crystal; method; remark; result
Ga0.4375In0.5625As–InP0.9375As0.0625 heterointerface on InP(001); ML-HSE06 + spin-orbit coupling; this method failed a lab check; barrier height for electrons going from In0.5625Ga0.4375As to InAs0.0625P0.9375 0.30 eV
In0.75Ga0.25As0.5625P0.4375–InP0.0625As0.9375 heterointerface on GaSb(110); ML-HSE06 + spin-orbit coupling; this method failed a lab check; barrier height for electrons going from In0.75Ga0.25As0.5625P0.4375 to InAs0.9375P0.0625 -0.02 eV
In0.5625Al0.4375As0.75Sb0.25–In0.4375Al0.5625As0.6875Sb0.3125 heterointerface on In0.625Al0.375As(001); ML-HSE06 + spin-orbit coupling; this method failed a lab check; barrier height for electrons going from In0.5625Al0.4375As0.75Sb0.25 to In0.4375Al0.5625As0.6875Sb0.3125 0.21 eV
In0.25Ga0.75As0.25Sb0.75/GaSb on InP(001); ML-HSE06 + spin-orbit coupling; this method failed a lab check; barrier height for electrons going from In0.25Ga0.75As0.25Sb0.75 to GaSb 0.36 eV
Ga0.0625Al0.9375Sb–In0.3125Ga0.6875As0.75Sb0.25 heterointerface on Al0.8125Ga0.1875Sb(001); ML-HSE06 + spin-orbit coupling; this method failed a lab check; barrier height for electrons going from Al0.9375Ga0.0625Sb to In0.3125Ga0.6875As0.75Sb0.25 -1.27 eV
MgS0.25Se0.625Te0.125/Zn0.4375Cd0.5625Se on GaSb(001); ML-HSE06 + spin-orbit coupling; this method failed a lab check; barrier height for electrons going from MgS0.25Se0.625Te0.125 to Zn0.4375Cd0.5625Se -1.01 eV
Ga0.25In0.75As–Al0.75Ga0.25As heterointerface on GaSb(001); ML-HSE06 + spin-orbit coupling; this method failed a lab check; barrier height for electrons going from In0.75Ga0.25As to Ga0.25Al0.75As 0.81 eV
In0.4375Al0.4375Ga0.125As0.0625Sb0.9375–In0.625Ga0.375As0.625Sb0.375 heterointerface on InP(001); ML-HSE06 + spin-orbit coupling; this method failed a lab check; barrier height for electrons going from In0.4375Al0.4375Ga0.125As0.0625Sb0.9375 to In0.625Ga0.375As0.625Sb0.375 -0.72 eV
AlSb–Ga0.4375Al0.5625As heterointerface on GaAs(001); ML-HSE06 + spin-orbit coupling; this method failed a lab check; barrier height for electrons going from AlSb to Al0.5625Ga0.4375As 0.40 eV
Si0.6875Ge0.3125/Si0.25Ge0.75 on Si0.25Ge0.75(001); ML-HSE06 + spin-orbit coupling; this method failed a lab check; barrier height for electrons going from Si0.6875Ge0.3125 to Si0.25Ge0.75 0.44 eV
Si–Ge0.03125Si0.96875 heterointerface on Ge(110); ML-HSE06 + spin-orbit coupling; this method failed a lab check; barrier height for electrons going from Si to Si0.96875Ge0.03125 0.01 eV
Ga0.625Al0.375As–In0.4375Ga0.5625As0.5625P0.4375 heterointerface on InP(001); ML-HSE06 + spin-orbit coupling; this method failed a lab check; barrier height for electrons going from Al0.375Ga0.625As to In0.4375Ga0.5625As0.5625P0.4375 -0.33 eV